Estimates from a network trained on simulations for materials that may not exist (not first-principles results)

ML-r²SCAN with HSE06 band edges run on GaN (10-10)–ScB12 interface (remark: this method failed a lab check) finished: electron barrier = 0.73 eV